Predictions of a model fitted to DFT for known or invented materials (not first-principles results).

We ran ML-DFT (r2SCAN) on KBaAsO4 (space group Pnma) and found that its mh* (DOS) is 7.7 m_e.
When TiWC4H2 (space group P-42_1c) is calculated with ML-r²SCAN+rVV10, the crystal binding energy relative to isolated atoms is 6.24 eV atom⁻¹.